{"compound": "IrSi2", "space_group": "Pnnm", "system": "Si migration by the interstitial mechanism, path: the easiest", "method": "ML-r2SCAN on a learned potential's paths", "diffusion energy barrier [eV]": 0.74}
{"compound": "GdZr12Nb4SnO3", "space_group": "Fm-3m", "system": "O interstitial migration, path: the easiest", "method": "ML-r2SCAN on a learned potential's paths", "diffusion energy barrier [eV]": 1.80}
{"compound": "BaWO4", "space_group": "I4_1/a", "system": "Ba interstitial migration, ion charge: 2, path: the easiest", "method": "ML-HSE06 on a learned potential's paths", "diffusion energy barrier [eV]": 0.19}
{"compound": "HfMoRe2", "space_group": "Fm-3m", "system": "migration of the Re vacancy, path: the easiest", "method": "ML-r2SCAN on a learned potential's paths", "diffusion energy barrier [eV]": 3.08}
{"compound": "TiP6Ru3Au3", "space_group": "Cmmm", "system": "migration of the P vacancy, path: the easiest", "method": "ML-r2SCAN on a learned potential's paths", "diffusion energy barrier [eV]": 1.01}
{"compound": "CsK2LuNb2O8", "space_group": "P-3", "system": "migration of the O vacancy, ion charge: -2, path: the easiest", "method": "ML-r2SCAN on a learned potential's paths", "diffusion energy barrier [eV]": 0.58}
{"compound": "Er20Si9Pt3", "space_group": "I422", "system": "migration of the Er vacancy, path: the easiest", "method": "ML-r2SCAN on a learned potential's paths", "diffusion energy barrier [eV]": 0.94}
{"compound": "Ba2Ru3O9", "space_group": "I23", "system": "migration of the O vacancy, path: the easiest", "method": "ML-r2SCAN on a learned potential's paths", "diffusion energy barrier [eV]": 1.00}
{"compound": "ZnCd3Te3Se", "space_group": "Pc", "system": "migration of the Te vacancy, ion charge: -2, path: the easiest", "method": "ML-r2SCAN+rVV10 on a learned potential's paths", "diffusion energy barrier [eV]": 1.23}
{"compound": "SbV", "space_group": "I41md", "system": "V migration by the interstitial mechanism, path: the easiest", "method": "ML-r2SCAN on a learned potential's paths", "diffusion energy barrier [eV]": 0.68}
{"compound": "spinel ZnSc2O4", "system": "migration of the Zn vacancy, ion charge: 2, path: the easiest", "method": "ML-HSE06 on a learned potential's paths", "diffusion energy barrier [eV]": 0.88}
{"compound": "MgBe4ZnP4", "space_group": "P1", "system": "Mg interstitial migration, ion charge: 3, path: the easiest", "method": "ML-r2SCAN on a learned potential's paths", "diffusion energy barrier [eV]": 0.59}